the Nb3Ir/Ge(111) interface was studied in ML-r2SCAN with HSE06 band edges (remark: this method failed a lab check), where its Schottky barrier Φn equals 0.5 eV. V3Si on O-terminated diamond(110) was studied in ML-r2SCAN with HSE06 band edges (remark: this method failed a lab check), where its Schottky barrier Φn equals 3.3 eV. the Hf3Si2/AlN(10-10) interface was studied in ML-r2SCAN with HSE06 band edges (remark: this method failed a lab check), where its Schottky barrier Φn equals 2.4 eV. Within ML-r2SCAN with HSE06 band edges, the HfPt3/4H-SiC(0001) interface (remark: this method failed a lab check) is found to have a Schottky barrier Φn of 1.7 eV. the PdGa/AlN(000-1) interface was studied in ML-r2SCAN with HSE06 band edges (remark: this method failed a lab check), where its Schottky barrier Φn equals 3.2 eV. the IrTe2/InGaAs2(001) interface was studied in ML-r2SCAN with HSE06 band edges (remark: this method failed a lab check), where its Schottky barrier Φn equals 0.1 eV. Within ML-r2SCAN with HSE06 band edges, the FeGe/ZnO(0001) interface (remark: this method failed a lab check) is found to have a Schottky barrier Φn of 0.1 eV. TiPdGe on β-Ga2O3(001) was studied in ML-r2SCAN with HSE06 band edges (remark: this method failed a lab check), where its Schottky barrier Φn equals 0.1 eV. the Mo2B/α-Ga2O3(11-20) interface was studied in ML-r2SCAN with HSE06 band edges (remark: this method failed a lab check), where its Schottky barrier Φn equals 0.4 eV. Zr2Cu on InAs(110) was studied in ML-r2SCAN with HSE06 band edges (remark: this method failed a lab check), where its Schottky barrier Φn equals -0.5 eV. Within ML-r2SCAN with HSE06 band edges, the ZrIr3/InP(110) interface (remark: this method failed a lab check) is found to have a Schottky barrier Φn of 0.3 eV. Within ML-r2SCAN with HSE06 band edges, the Zr2Rh/O-terminated diamond(111) interface (remark: this method failed a lab check) is found to have a Schottky barrier Φn of 3.8 eV. Within ML-r2SCAN with HSE06 band edges, the Ta5As4/Si(100) interface, with O segregation (remark: this method failed a lab check) is found to have a Schottky barrier Φn of 0.5 eV. the V2AlC/GaN(0001) interface was studied in ML-r2SCAN with HSE06 band edges (remark: this method failed a lab check), where its Schottky barrier Φn equals 0.6 eV. the Ti2Ga/ZnO(10-10) interface was studied in ML-r2SCAN with HSE06 band edges (remark: this method failed a lab check), where its Schottky barrier Φn equals -0.3 eV. Within ML-r2SCAN with HSE06 band edges, the HfRh3/InAs(100) interface (remark: this method failed a lab check) is found to have a Schottky barrier Φn of -0.3 eV. Within ML-r2SCAN with HSE06 band edges, the AuSn/AlN(000-1) interface (remark: this method failed a lab check) is found to have a Schottky barrier Φn of 3.0 eV. Within ML-r2SCAN with HSE06 band edges, Gd5Si3 on In2AsP(110) (remark: this method failed a lab check; 4f levels left out) is found to have a Schottky barrier Φn of -0.2 eV. Within ML-r2SCAN with HSE06 band edges, the TiIr3/H-terminated diamond(110) interface (remark: this method failed a lab check) is found to have a Schottky barrier Φn of 4.9 eV. Within ML-r2SCAN with HSE06 band edges, the ZrPd3/InAlAs2(001) interface (remark: this method failed a lab check) is found to have a Schottky barrier Φn of 0.6 eV. RhSn on O-terminated diamond(111) was studied in ML-r2SCAN with HSE06 band edges (remark: this method failed a lab check), where its Schottky barrier Φn equals 4.2 eV. PtSn on Si(001), with segregated Ga was studied in ML-r2SCAN with HSE06 band edges (remark: this method failed a lab check), where its Schottky barrier Φn equals 0.7 eV. Within ML-r2SCAN with HSE06 band edges, the Fe3Si/Si(111) interface, with Bi segregation (remark: this method failed a lab check) is found to have a Schottky barrier Φn of 0.3 eV. Within ML-r2SCAN with HSE06 band edges, La3Se4 on GaN(0001) (remark: this method failed a lab check) is found to have a Schottky barrier Φn of 0.1 eV. Within ML-r2SCAN with HSE06 band edges, the Ca5Ag3/BP(110) interface (remark: this method failed a lab check) is found to have a Schottky barrier Φn of 1.3 eV. Within ML-r2SCAN with HSE06 band edges, the PdSi/diamond(100) interface (remark: this method failed a lab check) is found to have a Schottky barrier Φn of 4.6 eV. the CuSe2/4H-SiC(0001) interface was studied in ML-r2SCAN with HSE06 band edges (remark: this method failed a lab check), where its Schottky barrier Φn equals 0.8 eV. PtSn2 on diamond(110) was studied in ML-r2SCAN with HSE06 band edges (remark: this method failed a lab check), where its Schottky barrier Φn equals 4.1 eV. Within ML-r2SCAN with HSE06 band edges, CoSn2 on 6H-SiC(000-1) (remark: this method failed a lab check) is found to have a Schottky barrier Φn of 1.4 eV. Within ML-r2SCAN with HSE06 band edges, Fe3Si on Si(001), with segregated Ge (remark: this method failed a lab check) is found to have a Schottky barrier Φn of 0.5 eV. the NbCr2/H-terminated diamond(111) interface was studied in ML-r2SCAN with HSE06 band edges (remark: this method failed a lab check), where its Schottky barrier Φn equals 4.1 eV. the HfRh/GaN(000-1) interface was studied in ML-r2SCAN with HSE06 band edges (remark: this method failed a lab check), where its Schottky barrier Φn equals 0.8 eV.